Surrogate-model predictions

Bi(011̄5)/Ni₃C(011̄2) stack by surrogate r²SCAN+rVV10 -> interface separation energy 2.37 J/m^2
PdTe₂(0001)/ZrPtGe(001) stack by surrogate r²SCAN+rVV10 -> interface separation energy 1.71 J/m^2
FePd(001)/FeRh(100) stack by surrogate r²SCAN+rVV10 -> interface separation energy 5.15 J/m^2
Hf₂Te(100)/CdCl₂(0001) stack by surrogate r²SCAN+rVV10 (remark: this method failed a lab check: work of separation) -> interface separation energy 0.44 J/m^2
fcc Co(100)/SrMg₂Bi₂(101̄1) stack by surrogate r²SCAN+rVV10 (remark: this method failed a lab check: work of separation) -> interface separation energy 1.45 J/m^2
Bi₂O₃(010)/Xe(111) stack by surrogate r²SCAN+rVV10 -> interface separation energy 0.15 J/m^2
SrNb₄O₆(001)/BaZrO₃(100) stack by surrogate r²SCAN+rVV10 (remark: this method failed a lab check: work of separation) -> interface separation energy 2.7 J/m^2
Pm-3m HfRu(110) on P63/mmc Dy(10-11) by surrogate r²SCAN+rVV10 -> interface separation energy 3.13 J/m^2
Ca₂Ta₂O₇(100)/Rb₂TeCl₆(100) stack by surrogate r²SCAN+rVV10 -> interface separation energy 0.75 J/m^2
Au(110)/RbSmO₂(0001) stack by surrogate r²SCAN+rVV10 (remark: this method failed a lab check: work of separation) -> interface separation energy 0.67 J/m^2
Ta(110)/Ti₅Se₄(100) stack by surrogate r²SCAN+rVV10 -> interface separation energy 1.94 J/m^2
ThNi₂(101̄0)/TiGe₂(111) stack by surrogate r²SCAN+rVV10 -> interface separation energy 3.85 J/m^2
Cs₂P₃(001)/4H SiC(101̄0) stack by surrogate r²SCAN+rVV10 -> interface separation energy 0.59 J/m^2
Ga(111)/Nb₂C(011) stack by surrogate r²SCAN+rVV10 -> interface separation energy 2.82 J/m^2
MgO(100)/KO(010) stack by surrogate r²SCAN+rVV10 -> interface separation energy 0.37 J/m^2
tetragonal YSi₂(001)/ZrGe₂(010) stack by surrogate r²SCAN+rVV10 -> interface separation energy 2.89 J/m^2
R32 Ni3S2(01-12) on Pm-3m YZn(110) by surrogate r²SCAN+rVV10 -> interface separation energy 2.82 J/m^2
Dy₂O₃(110)/YAlO₃(100) stack by surrogate r²SCAN+rVV10 -> interface separation energy 2.32 J/m^2
Sr₃SiO(100)/Sr₂SnS₄(100) stack by surrogate r²SCAN+rVV10 -> interface separation energy 1.37 J/m^2
Im-3m Ta(100) on I41md NbP(103) by surrogate r²SCAN+rVV10 -> interface separation energy 4.1 J/m^2
Os(0001)/Ba₂ZnAs₂(010) stack by surrogate r²SCAN+rVV10 (remark: this method failed a lab check: work of separation) -> interface separation energy 1.46 J/m^2
TaRu(110)/Ba₂SnO₄(001) stack by surrogate r²SCAN+rVV10 (remark: this method failed a lab check: work of separation) -> interface separation energy 1.95 J/m^2
Mo₃Si(110)/Rb₂O(110) stack by surrogate r²SCAN+rVV10 (remark: this method failed a lab check: work of separation) -> interface separation energy 2.02 J/m^2
Pm-3m CuAu3(111) on R-3c RhF3(10-14) by surrogate r²SCAN+rVV10 (remark: this method failed a lab check: work of separation) -> interface separation energy 1.6 J/m^2